ML-r2SCAN meta-GGA gives orthorhombic mercuric sulfate (Pmn21) an absolute hydrostatic piezoelectric constant d_h of 1.46 pC/N.

ML-r2SCAN meta-GGA gives NiBiAlSe4 (I-4) an absolute hydrostatic piezoelectric constant d_h of 0.97 pC/N.

ML-r2SCAN meta-GGA predicts that hexagonal lutetium phosphate (P6422) has an absolute hydrostatic piezoelectric constant d_h of 0.00 pC/N.

ML-r2SCAN meta-GGA predicts that Ag2In2SiO6 (Cc) has an absolute hydrostatic piezoelectric constant d_h of 4.69 pC/N.